Estimates, from a fitted model

Table. ML-estimated enthalpy of formation [eV/atom].
CsTaF6: -3.4
Mo4Hf3: -0.13
NbAl$_{1.45}$Cu$_{0.55}$ (No. 194): -0.45
TcIO$_3$: -1.1
HfOs$_5$: -0.19
Sr$_2$ZrO$_4$: -3.5
copper(II) hexafluorotitanate (CuTiF$_6$): -2.9
Li$_2$BeCl$_4$: -2.0